Surrogate-model predictions for materials that may not exist (not simulated directly)

film of largely disordered LaRe on a-ZrO$_2$, interfacial oxygen 4.5 nm⁻² by ML-r2SCAN (remark: a learned potential made the glass; this method failed a lab check) -> effective work function 3.37 eV
Li4SrP2 (space group R-3m), Ba on Sr's site by ML-r²SCAN with HSE06 band edges (remark: further charges may be stable) -> transition level above valence band (+1/0) 0.01 eV
TcV$_8$(1 1 0) surface (space group Fmmm) by ML-RPBE -> adsorption energy of S by RPBE -3.16 eV
Cd$_4$AsP$_2$S (space group Imma) by ML-r²SCAN+rVV10 -> plasma frequency 2.85 eV
Sr$_{21}$MgFe$_{12}$O$_{39}$ (space group I2$_1$3) by ML-r²SCAN+U -> energy of formation -2.55 eV/atom
Sc$_2$Ta$_2$V$_2$In$_3$N$_3$ (space group P1) by ML-r2SCAN -> plasma frequency 2.35 eV
Ca$_9$W$_4$Ni (space group P6$_3$/mmc) by ML-r2SCAN -> bulk modulus 35.0 GPa
Sc2TlSb3S8 (space group Pc) by ML-r²SCAN+rVV10 -> energy of formation -0.99 eV/atom